These calculated values have been blurred a little, so none is exact

crystal  space group  case  theory  remark  result
HfO2  Pca21  La on Hf's site next to interstitial H  approximate HSE06  -  E_bind ((La_Hf-H_i)^0 formed from La_Hf^- + H_i^+, isolated defects minus complex) 0.19 eV
alpha-quartz GeO2  P3121  vacancy–fluorine defect pair (V_Ge–F_O)  approximate HSE06  F_O–v_Ge can rearrange into a lower defect; v_Ge can rearrange into a lower defect  E_bind (neutral pair from neutral constituents, isolated defects minus complex) 4.01 eV
4H-SiC  P63mc  Sc on Si's site next to interstitial C  approximate HSE06  Sc_Si–C_i(+3) can rearrange into a lower defect; Sc_Si–C_i(+3) may not be converged  E_bind ((Sc_Si-C_i)^3+ formed from Sc_Si^0 + C_i^2+ + h⁺, isolated defects minus complex) 1.29 eV
quartz (SiO2)  P3221  sodium–sulfur defect pair (Na_i–S_O)  approximate HSE06  -  E_bind (Fermi energy at mid-gap, isolated defects minus complex) -2.78 eV
rhombohedral perovskite AlLaO3  -  nitrogen–fluorine defect pair (N_O–F_O)  approximate HSE06  -  E_bind ((F_O-N_O)^5+ formed from F_O^+ + N_O^4+, isolated defects minus complex) -0.26 eV
sinoite (Si2N2O)  -  fluorine–fluorine defect pair (F_O–F_O)  approximate HSE06  the host may rearrange around F_O(0)  E_bind (neutral pair from neutral constituents, isolated defects minus complex) 1.98 eV
beta-Ga2O3  C2/m  gallium–sulfur defect pair (Ga_i–S_O)  approximate HSE06  -  E_bind (neutral pair from neutral constituents, isolated defects minus complex) 0.2 eV
monoclinic ordered Hf0.5Zr0.5O2  Pc  titanium–aluminum defect pair (Ti_Hf–Al_Zr), alloy with ordered site occupancy  approximate HSE06  -  E_bind ((Al_Zr-Ti_Hf)^- formed from Al_Zr^- + Ti_Hf^0, isolated defects minus complex) 0.13 eV
CuAu-I ordered InGaAs2  P-4m2  S on As's site next to Zn on Ga's site, an ordered alloy  approximate HSE06  -  E_bind (Fermi energy at the conduction band edge, isolated defects minus complex) 0.45 eV
wurtzite AlN  P63mc  Li on Al's site next to a vacancy of N  approximate HSE06  -  E_bind (Fermi energy at the conduction band edge, isolated defects minus complex) -0.01 eV
cubic GaP  -  zinc–zinc defect pair (Zn_Ga–Zn_Ga)  approximate HSE06  -  E_bind ((Zn_Ga-Zn_Ga)^0 formed from Zn_Ga^- + Zn_Ga^- + 2 h⁺, isolated defects minus complex) 0.14 eV
wurtzite GaN  -  fluorine–carbon defect pair (F_N–C_N)  approximate HSE06  -  E_bind ((C_N-F_N)^+ formed from C_N^- + F_N^2+, isolated defects minus complex) 1.48 eV
zincite (ZnO)  -  tin–magnesium defect pair (Sn_Zn–Mg_Zn)  approximate HSE06  -  E_bind (Fermi energy at the valence band edge, isolated defects minus complex) -0.19 eV
c-In2O3  -  fluorine–carbon defect pair (F_i–C_O)  approximate HSE06  C_O–F_i(+2) can rearrange into a lower defect; F_i can rearrange into a lower defect  E_bind (Fermi energy at the conduction band edge, isolated defects minus complex) 0.71 eV
A-type La2O3  -  hydrogen–vacancy defect pair (H_i–V_O)  approximate HSE06  a level of v_O(-1) may be missing  E_bind ((V_O-H_i)^2- formed from V_O^- + H_i^-, isolated defects minus complex) 0.33 eV
monoclinic ZnGaInO4  P2/m  hydrogen–nitrogen defect pair (H_i–N_O), alloy with ordered site occupancy  approximate HSE06  N_O–H_i(+5) may not be converged; N_O(+4) may not be converged  E_bind ((N_O-H_i)^5+ formed from N_O^4+ + H_i^+, isolated defects minus complex) -1.69 eV
c-BN  -  vacancy–carbon defect pair (V_B–C_N)  approximate HSE06  C_N–v_B can rearrange into a lower defect  E_bind ((C_N-V_B)^2- formed from C_N^- + V_B^-, isolated defects minus complex) 1.09 eV
zinc-blende GaAs  F-43m  In on Ga's site next to Sn on Ga's site  approximate HSE06  -  E_bind (Fermi energy at the conduction band edge, isolated defects minus complex) 0.2 eV
diamond cubic Si  Fd-3m  sodium–platinum defect pair (Na_i–Pt_Si)  approximate HSE06  -  E_bind ((Pt_Si-Na_i)^- formed from Pt_Si^- + Na_i^+ + e⁻, isolated defects minus complex) 0.81 eV
sapphire (Al2O3)  -  nitrogen–gallium defect pair (N_O–Ga_Al)  approximate HSE06  some electrons of Ga_Al(-2) may be the host's own  E_bind (Fermi energy at the conduction band edge, isolated defects minus complex) -0.99 eV
fluorite CaF2  -  vacancy–vacancy defect pair (V_Ca–V_Ca)  approximate HSE06  v_Ca–v_Ca(-4) may not be converged  E_bind (Fermi energy at mid-gap, isolated defects minus complex) -2.19 eV
monoclinic ZrO2  P21/c  F on O's site next to Si on Zr's site  approximate HSE06  some electrons of Si_Zr(-2) may be the host's own  E_bind ((F_O-Si_Zr)^- formed from F_O^+ + Si_Zr^2-, isolated defects minus complex) 0.29 eV
MgO  Fm-3m  Sc on Mg's site next to a vacancy of Mg  approximate HSE06  -  E_bind (neutral pair from neutral constituents, isolated defects minus complex) 6.24 eV
cubic diamond (C)  -  vacancy–nitrogen defect pair (V_C–N_C)  approximate HSE06  -  E_bind (neutral pair from neutral constituents, isolated defects minus complex) 5.38 eV